Surrogate-model predictions

estimated HSE predicts that N_i-Na_i in alpha-quartz silicon(IV) oxide has a pairing energy for (N_i-Na_i)^• formed from N_i^× + Na_i^• (energy cost of separating the pair) of 0.41 eV.
ML-HSE predicts that Mo_Si-Mo_Si in sinoite (disilicon dinitride oxide) has a pairing energy for (Mo_Si-Mo_Si)′ formed from Mo_Si′ + Mo_Si^× (energy cost of separating the pair) of 0.78 eV.
ML-HSE gives Si on O's site next to Zn on Sn's site in alpha-SnO (space group P4/nmm) a pairing energy for (Si_O-Zn_Sn)^•••• formed from Si_O^•••• + Zn_Sn^× (energy cost of separating the pair) of 2.77 eV.
surrogate HSE predicts that F_O-Sc_Al in rhombohedral lanthanum aluminium oxide has a pairing energy for neutral pair from neutral constituents (energy cost of separating the pair) of 0.15 eV.
estimated HSE gives Se_O-N_i in alpha-quartz germanium(IV) oxide a pairing energy for (Se_O-N_i)′′ formed from Se_O^× + N_i′′ (energy cost of separating the pair) of 0.49 eV.
ML-predicted HSE gives La_Al-Cl_i in AlAs (aluminium arsenide) a pairing energy for (La_Al-Cl_i)^• formed from La_Al^× + Cl_i^• (energy cost of separating the pair) of 0.37 eV.
estimated HSE predicts that Re_Zn-Zn_i in ZnO (zinc monoxide) has a pairing energy for (Re_Zn-Zn_i)^•••• formed from Re_Zn^•• + Zn_i^•• (energy cost of separating the pair) of -1.58 eV.
ML-predicted HSE gives B_Al-Sr_Al in AlN (aluminium nitride) a pairing energy for EF at the CBM (energy cost of separating the pair) of 0.62 eV.
ML-estimated HSE gives Sr_Ga-H_i in GaP (gallium monophosphide) a pairing energy for EF at the VBM (energy cost of separating the pair) of 0.85 eV.
ML-estimated HSE predicts that Sr_Sn-Ni_i in tetragonal rutile tin(IV) oxide has a pairing energy for neutral pair from neutral constituents (energy cost of separating the pair) of 4.82 eV.
ML-predicted HSE gives V_Zr-V_Zr in ordered Hf0.5Zr0.5O2 (space group Pc) (alloy with ordered site occupancy) a pairing energy for (V_Zr-V_Zr)′′′′ formed from V_Zr′′ + V_Zr′′ (energy cost of separating the pair) of 1.02 eV.
estimated HSE gives Te on O's site next to interstitial Co in wurtzite BeO (space group P63mc) a pairing energy for (Te_O-Co_i)^•• formed from Te_O^× + Co_i^•• (energy cost of separating the pair) of 0.76 eV.